Estimates for ideal, clean interfaces

Sb(0001) on CaMoO4(001) (scheelite structure) by ML-predicted r2SCAN+rVV10 (remark: this method failed a lab check: a work of adhesion's change between two substrates) => interface separation energy 0.26 J/m²